Estimated by a model fitted to DFT

1. I41/amd CaCrO4(101) on I41/amd Mg2NF(001): estimated r2SCAN+rVV10 separation work 1 J/m^2
2. cubic NbN (100) covered by orthorhombic Pd3S (001): estimated r2SCAN+rVV10 separation work 1.87 J/m^2
3. tetragonal CaMoO4 (112) covered by tetragonal In (001): estimated r2SCAN+rVV10 (remark: this method failed a lab check: work of separation) separation work 0.45 J/m^2
4. orthorhombic Ru2Si (010) covered by cubic TaC (100): estimated r2SCAN+rVV10 separation work 3.03 J/m^2
5. orthorhombic TaNi3 (001) covered by cubic Ni3Si (111): estimated r2SCAN+rVV10 separation work 4.89 J/m^2
6. cubic Au (100) covered by trigonal Co2AlSi2 (01-11): estimated r2SCAN+rVV10 separation work 2.6 J/m^2
7. Pm-3m YZn(110) on R-3c AlF3(10-14): estimated r2SCAN+rVV10 (remark: this method failed a lab check: work of separation) separation work 1.69 J/m^2
8. I4/mcm Fe2B(101) on I4/mmm In(101): estimated r2SCAN+rVV10 separation work 2.1 J/m^2
9. tetragonal KInTe2 (110) covered by cubic FeNi3 (100): estimated r2SCAN+rVV10 (remark: this method failed a lab check: work of separation) separation work 2.1 J/m^2
10. Immm V3B4(001) on F-43m BN(110): estimated r2SCAN+rVV10 (remark: this method failed a lab check: work of separation) separation work 2.43 J/m^2
11. Ir(001) on CoSi(001) (FeSi structure): estimated r2SCAN+rVV10 (remark: this method has passed no lab check, and failed one on pairs that react) ideal work of separation (W_sep) 4.66 J/m^2
12. Fm-3m Pt(110) on R-3m NaLuS2(10-14): estimated r2SCAN+rVV10 (remark: this method failed a lab check: work of separation) separation work 2.14 J/m^2
13. P63/mmc Ti2AlN(0001) on Pmmn Cu3Sn(100): estimated r2SCAN+rVV10 separation work 3.88 J/m^2
14. orthorhombic W2C (101) covered by orthorhombic ZrGe (001): estimated r2SCAN+rVV10 separation work 3.89 J/m^2
15. cubic PdAs2 (111) covered by orthorhombic YSi (010): estimated r2SCAN+rVV10 separation work 2.69 J/m^2
16. hexagonal MgB2 (0001) covered by hexagonal NbSi2 (10-10): estimated r2SCAN+rVV10 separation work 4.12 J/m^2